Neural-network predictions for possibly hypothetical materials

When In0.125Ga0.875P/GaP on GaP(001) is calculated with ML-HSE06 with spin–orbit coupling (remark: this method failed a lab check), the hole barrier from the first layer into the second is 0.07 eV.
We ran ML-HSE06 with spin–orbit coupling on a ZnSTe (Te fraction 0.4375)/AlPSb (Sb fraction 0.3125) heterostructure grown on In<sub>0.5625</sub>Al<sub>0.4375</sub>P(001) (remark: this method failed a lab check) and found that its hole barrier from the first layer into the second is -0.38 eV.
We ran ML-HSE06 with spin–orbit coupling on Al0.375Ga0.625As0.375P0.625/Al0.875Ga0.125As0.9375P0.0625 on GaAs0.6875P0.3125(110) (remark: this method failed a lab check) and found that its hole barrier from the first layer into the second is -0.01 eV.
When an In<sub>0.25</sub>Al<sub>0.1875</sub>Ga<sub>0.5625</sub>As/In<sub>0.4375</sub>Al<sub>0.0625</sub>Ga<sub>0.5</sub>P heterostructure grown on AlP(001) is calculated with ML-HSE06 with spin–orbit coupling (remark: this method failed a lab check), the hole barrier from the first layer into the second is 0.57 eV.
When AlP/In0.1875Al0.8125Sb on In0.49Ga0.51As(110) is calculated with ML-HSE06 with spin–orbit coupling (remark: this method failed a lab check), the hole barrier from the first layer into the second is -1.35 eV.
When a MgSeTe (Te fraction 0.1875)/InAs heterostructure grown on InP(001) is calculated with ML-HSE06 with spin–orbit coupling (remark: this method failed a lab check), the hole barrier from the first layer into the second is -1.34 eV.
We ran ML-HSE06 with spin–orbit coupling on an In<sub>0.1875</sub>Al<sub>0.0625</sub>Ga<sub>0.75</sub>As/InN heterostructure grown on GaAs(001) (remark: this method failed a lab check) and found that its hole barrier from the first layer into the second is 0.04 eV.
When an In<sub>0.625</sub>Ga<sub>0.375</sub>As<sub>0.125</sub>P<sub>0.875</sub>/InAsP (P fraction 0.5625) heterostructure grown on In<sub>0.25</sub>Al<sub>0.75</sub>Sb(001) is calculated with ML-HSE06 with spin–orbit coupling (remark: this method failed a lab check), the hole barrier from the first layer into the second is 0.09 eV.
When a GaAsSb (Sb fraction 0.875)/In<sub>0.5</sub>Ga<sub>0.5</sub>As<sub>0.9375</sub>P<sub>0.0625</sub> heterostructure grown on InP(001) is calculated with ML-HSE06 with spin–orbit coupling (remark: this method failed a lab check), the hole barrier from the first layer into the second is 0.75 eV.
We ran ML-HSE06 with spin–orbit coupling on an InAlAs (In fraction 0.5)/In<sub>0.5</sub>Al<sub>0.5</sub>As<sub>0.3125</sub>P<sub>0.6875</sub> heterostructure grown on InP(110) (remark: this method failed a lab check) and found that its hole barrier from the first layer into the second is 0.19 eV.
When an In<sub>0.125</sub>Al<sub>0.375</sub>Ga<sub>0.5</sub>As<sub>0.625</sub>P<sub>0.375</sub>/GaAsSb (Sb fraction 0.5625) heterostructure grown on AlAs<sub>0.9375</sub>Sb<sub>0.0625</sub>(001) is calculated with ML-HSE06 with spin–orbit coupling (remark: this method failed a lab check), the hole barrier from the first layer into the second is -0.97 eV.
We ran ML-HSE06 with spin–orbit coupling on a GaSb/Al<sub>0.375</sub>Ga<sub>0.625</sub>As<sub>0.0625</sub>Sb<sub>0.9375</sub> heterostructure grown on In<sub>0.0625</sub>Ga<sub>0.9375</sub>As(001) (remark: this method failed a lab check) and found that its hole barrier from the first layer into the second is 0.22 eV.